Machine-learning estimates, not calculations

| Crystal | Method | Work of separation [J/m²] |
|---|---|---|
| Co2FeAl(111) on top of Rh(111) | ML-estimated r²SCAN+rVV10 | 4.74 |